Estimates, from a fitted model

Columns: ML-estimated Youngs modulus [GPa]; ML-estimated Debye θ [K]
Al2Ca3Si3, 88 410
Na2S0.97Se0.03, 43.1 362
NbBMo, 425 581
zinc nitride Zn4N, 98 288
Si4ZrC4N, 300 757
Ti0.66Zr0.34B2, 552 1071
cobalt oxide CoO3, 75 372
Pt5.56Rh0.44, 173 237
Cu-Ni compound Cu0.8Ni0.2, 153 361
Ba0.92Ni4Sb8.77Sn3.23, 109 263
N3Fe2Gd2, 183 393
LaReAsO, 129 281
cesium neodymium molybdenum oxide CsNdMo2O8, 61 268
titanium zirconium boride Ti0.7Zr0.3B2, 554 1080
Hf-Mn compound Hf0.97Mn0.03, 135 230
Nd6Ge6Se2O25, 124 401